Estimates, from a fitted model

# ML-estimated fundamental band gap [eV]; ML-estimated shear modulus [GPa]; ML-estimated melting point [K]; ML-estimated static dielectric constant; ML-estimated θ_D [kelvins]
SnCI4Br2, 2.31 4.73 368 8.1 99.3
Ni(ScSe2)2, 0.75 31.5 1487 19.2 274
Ca3Fe2O0.1Te4.9Cl2, 0.85 14.9 1145 15.5 189
Gd(AgS)3, 1.76 20.0 1283 15.6 198
La0.05Y0.95In3S6, 1.29 27.9 1333 20.9 277
tetragonal ordered BiBr0.25Cl0.75S (#129), 1.84 15.2 812 45.2 162
Tl3.84Pd0.16PbTe3, 0.25 14.1 853 57 118
RuAs2O7, 1.89 41.2 1147 9.4 398